Task: estimate the ML-r2SCAN+rVV10 result for Cmc21 SrBi2Ta2O9(100) on P63/mmc MoS2(0001) (remark: this method failed a lab check).
Answer: work of separation (WoS) 0.3 J/m^2

Q: What does ML-r2SCAN+rVV10 give for Fm-3m Mg2Ge(111) on R-3 Ba2BiSbO6(01-12) (remark: this method failed a lab check)?
A: The work of separation (WoS) is 1.1 J/m^2.

Q: What does ML-r2SCAN+rVV10 give for Fm-3m Al(111) on Pnna GeAsSe(001) (remark: this method failed a lab check)?
A: The work of separation (WoS) is 0.5 J/m^2.

Q: What does ML-r2SCAN+rVV10 give for orthorhombic SrTa2O6(001) on cubic Cu3TaS4(110) (remark: this method failed a lab check)?
A: The work of separation (WoS) is 0.8 J/m^2.

Q: What does ML-r2SCAN+rVV10 give for tetragonal ThCl4(001) on cubic AlP(110) (remark: this method failed a lab check)?
A: The work of separation (WoS) is 0.5 J/m^2.

Q: What does ML-r2SCAN+rVV10 give for Cmcm ZrGe2(010) on I-42d CuBS2(101) (remark: this method failed a lab check)?
A: The work of separation (WoS) is 1.8 J/m^2.

Task: estimate the ML-r2SCAN+rVV10 result for cubic Fe(100) on cubic InP(110) (remark: this method failed a lab check).
Answer: work of separation (WoS) 2.2 J/m^2

Task: estimate the ML-r2SCAN+rVV10 result for P63/mmc Os(10-11) on P4/nmm AgLaOS(001) (remark: this method failed a lab check).
Answer: work of separation (WoS) 2.2 J/m^2

Q: What does ML-r2SCAN+rVV10 give for tetragonal Cu2ZnSiTe4(001) on orthorhombic Ba2PdF6(100) (remark: this method failed a lab check)?
A: The work of separation (WoS) is 0.5 J/m^2.

Task: estimate the ML-r2SCAN+rVV10 result for hexagonal HfB2(0001) on cubic InP(110) (remark: this method failed a lab check).
Answer: work of separation (WoS) 3.1 J/m^2

Task: estimate the ML-r2SCAN+rVV10 result for cubic HfMo2(110) on orthorhombic K2Se3(010) (remark: this method failed a lab check).
Answer: work of separation (WoS) 3.2 J/m^2

Task: estimate the ML-r2SCAN+rVV10 result for cubic Fe3Si(110) on orthorhombic Ag2BaSnS4(010) (remark: this method failed a lab check).
Answer: work of separation (WoS) 1.7 J/m^2